Estimated by a model fitted to DFT

Q: What does ML-estimated r2SCAN+rVV10 give for the marcasite-type CuSe2(010)/rhombohedral CaGa2As2(10-14) interface (remark: this method failed a lab check: work of separation)?
A: The W_sep is 0.72 J m-2.

Q: What does ML-estimated r2SCAN+rVV10 give for the hexagonal Nb3Se4(11-20)/fcc Cu(110) interface?
A: The W_sep is 1.3 J m-2.

Q: What does ML-estimated r2SCAN+rVV10 give for the bcc Li(110)/layered LiNbO2(0001) interface (remark: this method failed a lab check: work of separation)?
A: The W_sep is 1.01 J m-2.

Task: estimate the ML-estimated r2SCAN+rVV10 result for the perovskite Ti3AlC(100)/cubic LuPd(100) interface.
Answer: W_sep 3.12 J m-2